Estimated by a model fitted to DFT

Crystal	Functional	Remark	Work of separation W_sep [J m⁻²]
B3 AlSb(100) covered by tetragonal V8N(110)	ML-predicted r2SCAN+rVV10	this method failed a lab check: work of separation	2.98
scheelite-type CaWO4(001) covered by orthorhombic NiSi(001)	ML-predicted r2SCAN+rVV10	this method failed a lab check: work of separation	0.75